Approximate values: calculated results with some random noise added.

Turning to the Sr0.5Pb0.5TiO3–KNbO3 heterointerface (substrate: PrScO3(001)), the approximate dielectric-dependent hybrid + spin-orbit coupling valence band offset of Sr0.5Pb0.5TiO3 with respect to KNbO3 amounts to 0.67 eV.
The approximate HSE06 + spin-orbit coupling functional places the valence band offset of ZnS with respect to Zn0.875Mg0.125S for the ZnS–ZnMgS (Zn fraction 0.875) heterointerface (substrate: ZnS(001)) at about 0.23 eV.
With approximate HSE06 + spin-orbit coupling, the valence band offset of Hg0.125Zn0.875Se0.3125Te0.6875 with respect to In0.8125Al0.1875P0.6875Sb0.3125 for the Hg0.125Zn0.875Se0.3125Te0.6875–In0.8125Al0.1875P0.6875Sb0.3125 heterointerface (substrate: InP(110)) is -0.03 eV.
Note on MgS0.625Te0.375/Cd0.8125Mg0.1875S on InP(001): valence band offset of MgS0.625Te0.375 with respect to Cd0.8125Mg0.1875S with approximate HSE06 + spin-orbit coupling is 0.9 eV.
According to approximate HSE06 + spin-orbit coupling, the valence band offset of In0.3125Al0.6875P0.875Sb0.125 with respect to In0.375Ga0.625P for In0.3125Al0.6875P0.875Sb0.125/In0.375Ga0.625P on GaAs(001) equals about 0.15 eV.
Here the valence band offset of InP with respect to In0.75Al0.125Ga0.125As for the InP–In0.75Al0.125Ga0.125As heterointerface (substrate: InP(001)) is given by approximate HSE06 + spin-orbit coupling as about -0.59 eV.
The approximate dielectric-dependent hybrid + spin-orbit coupling value of the valence band offset of β-Al1.5In0.25Ga0.25O3 with respect to β-AlGaO3 for the β-Al1.5In0.25Ga0.25O3–β-AlGaO3 heterointerface (substrate: β-Al1.5In0.25Ga0.25O3(010)) (remark: this method failed a lab check: barrier for holes) is about -0.19 eV.
